{"formula": "magnesium orthogermanate", "sg": "C2/m", "case": "substitutional lithium on the magnesium site", "xc": "ML-r²SCAN with HSE06 band edges", "remark": "further charges may be stable", "acceptor ionization energy (0/−) [eV]": 1.6}
{"formula": "Ga2MgSiTe3S", "sg": "Cm", "case": "gallium-site vacancy", "xc": "ML-HSE06 hybrid DFT", "remark": "further charges may be stable", "acceptor ionization energy (0/−) [eV]": 0.3}
{"formula": "SnGe7Te8", "sg": "R3m", "case": "Al on Sn's site", "xc": "ML-r²SCAN+rVV10 with HSE06 band edges", "remark": "further charges may be stable", "acceptor ionization energy (0/−) [eV]": 0.2}
{"formula": "potassium silver sulfide (K2Ag4S3)", "sg": "C2/m", "case": "potassium-site vacancy", "xc": "ML-r²SCAN with HSE06 band edges", "remark": "further charges may be stable", "acceptor ionization energy (0/−) [eV]": 0.0}
{"formula": "calcium yttrium zirconium oxide (CaY2ZrO6)", "sg": "R3", "case": "substitutional nitrogen on the oxygen site", "xc": "ML-DD-RSH-CAM", "remark": "further charges may be stable", "acceptor ionization energy (0/−) [eV]": 3.5}
{"formula": "Cd2ZnSe2S", "sg": "Cmc21", "case": "substitutional nickel on the zinc site", "xc": "ML-HSE06 hybrid DFT", "remark": "further charges may be stable", "acceptor ionization energy (0/−) [eV]": 1.9}
{"formula": "Rh2GeO4F2", "sg": "Pnma", "case": "F vacancy", "xc": "ML-DD-RSH-CAM", "remark": "further charges may be stable", "acceptor ionization energy (0/−) [eV]": 3.4}
{"formula": "half-Heusler ZrRhSb", "case": "substitutional germanium on the antimony site", "xc": "ML-r²SCAN with HSE06 band edges", "remark": "further charges may be stable", "acceptor ionization energy (0/−) [eV]": 0.0}
{"formula": "Ga2S3", "sg": "P61", "case": "N on S's site", "xc": "ML-HSE06 hybrid DFT", "remark": "further charges may be stable", "acceptor ionization energy (0/−) [eV]": 0.5}
{"formula": "lead palladium oxide (PbPdO3)", "sg": "P4mm", "case": "palladium-site vacancy", "xc": "ML-HSE06 hybrid DFT", "remark": "further charges may be stable", "acceptor ionization energy (0/−) [eV]": 0.3}
{"formula": "TiSiO4", "sg": "F-43m", "case": "As on O's site", "xc": "ML-HSE06 hybrid DFT", "remark": "further charges may be stable", "acceptor ionization energy (0/−) [eV]": 3.9}
{"formula": "SnGeS2", "sg": "R3m", "case": "interstitial sulfur", "xc": "ML-r²SCAN+rVV10 with HSE06 band edges", "remark": "further charges may be stable", "acceptor ionization energy (0/−) [eV]": 0.3}
{"formula": "La3Sb3Bi4", "sg": "I-43d", "case": "lanthanum-site vacancy", "xc": "ML-r²SCAN+rVV10 with HSE06 band edges", "remark": "further charges may be stable", "acceptor ionization energy (0/−) [eV]": 0.1}
{"formula": "Ba3P2Se8", "sg": "P21/c", "case": "substitutional nitrogen on the selenium site", "xc": "ML-r²SCAN+rVV10 with HSE06 band edges", "remark": "further charges may be stable", "acceptor ionization energy (0/−) [eV]": 0.6}
{"formula": "calcium zirconium oxide (Ca6ZrO8)", "sg": "Fm-3m", "case": "zirconium-on-calcium antisite", "xc": "ML-DD-RSH-CAM", "remark": "further charges may be stable", "acceptor ionization energy (0/−) [eV]": 6.8}
{"formula": "calcium scandium vanadium oxide (CaSc6V4O20)", "sg": "P-1", "case": "substitutional iridium on the vanadium site", "xc": "ML-r²SCAN with HSE06 band edges", "remark": "further charges may be stable", "acceptor ionization energy (0/−) [eV]": 2.9}
{"formula": "silver indium selenide", "sg": "I-42d", "case": "selenium-on-indium antisite", "xc": "ML-r²SCAN with HSE06 band edges", "remark": "further charges may be stable", "acceptor ionization energy (0/−) [eV]": 0.7}
{"formula": "Ba6SrZr(BO3)6", "sg": "R-3", "case": "substitutional cesium on the barium site", "xc": "ML-HSE06 hybrid DFT", "remark": "further charges may be stable", "acceptor ionization energy (0/−) [eV]": 0.8}
{"formula": "K8Be2Sn3GeO14", "sg": "R3", "case": "tin-site vacancy", "xc": "ML-r²SCAN with HSE06 band edges", "remark": "further charges may be stable", "acceptor ionization energy (0/−) [eV]": 2.3}
{"formula": "Mn3P2S8", "sg": "P-3m1", "case": "manganese-site vacancy", "xc": "ML-r²SCAN+rVV10 with HSE06 band edges", "remark": "further charges may be stable", "acceptor ionization energy (0/−) [eV]": 0.7}
{"formula": "Cu2CdGeSe2S2", "sg": "Fmm2", "case": "substitutional lithium on the cadmium site", "xc": "ML-r²SCAN with HSE06 band edges", "remark": "further charges may be stable", "acceptor ionization energy (0/−) [eV]": 0.0}
{"formula": "In2BN3", "sg": "Cmc21", "case": "substitutional silicon on the boron site", "xc": "ML-r²SCAN with HSE06 band edges", "remark": "further charges may be stable", "acceptor ionization energy (0/−) [eV]": 2.3}
{"formula": "silver bismuth oxide (AgBiO2)", "sg": "Pc", "case": "bismuth-site vacancy", "xc": "ML-HSE06 hybrid DFT", "remark": "further charges may be stable", "acceptor ionization energy (0/−) [eV]": 0.6}
{"formula": "tungsten disulfide", "sg": "P63/mmc", "case": "substitutional arsenic on the sulfur site", "xc": "ML-r2SCAN meta-GGA", "remark": "further charges may be stable", "acceptor ionization energy (0/−) [eV]": 0.1}
{"formula": "Li2Be2AsP", "sg": "P4/nmm", "case": "substitutional nickel on the lithium site", "xc": "ML-HSE06 hybrid DFT", "remark": "further charges may be stable", "acceptor ionization energy (0/−) [eV]": 1.2}
{"formula": "Ag2GaAlS4", "sg": "I-4", "case": "As on S's site", "xc": "ML-r²SCAN with HSE06 band edges", "remark": "further charges may be stable", "acceptor ionization energy (0/−) [eV]": 1.5}
{"formula": "Ga5As3S3", "sg": "Pmm2", "case": "As on S's site", "xc": "ML-r²SCAN with HSE06 band edges", "remark": "further charges may be stable", "acceptor ionization energy (0/−) [eV]": 0.4}
{"formula": "Ra3ZnSb2O9", "sg": "P63/mmc", "case": "Sb vacancy", "xc": "ML-r²SCAN with HSE06 band edges", "remark": "further charges may be stable", "acceptor ionization energy (0/−) [eV]": 1.8}
{"formula": "Al2SiO4F2", "sg": "Pnma", "case": "substitutional chlorine on the oxygen site", "xc": "ML-HSE06 hybrid DFT", "remark": "further charges may be stable", "acceptor ionization energy (0/−) [eV]": 6.3}
{"formula": "SrZr3CS5", "sg": "Cmcm", "case": "S on Zr's site", "xc": "ML-r²SCAN with HSE06 band edges", "remark": "further charges may be stable", "acceptor ionization energy (0/−) [eV]": 0.7}
{"formula": "Ga2TeS2", "sg": "I41md", "case": "substitutional nitrogen on the tellurium site", "xc": "ML-r²SCAN+rVV10 with HSE06 band edges", "remark": "further charges may be stable", "acceptor ionization energy (0/−) [eV]": 0.9}
{"formula": "Bi2Te2S", "sg": "R-3m", "case": "N on Te's site", "xc": "ML-HSE06 hybrid DFT", "remark": "further charges may be stable", "acceptor ionization energy (0/−) [eV]": 0.0}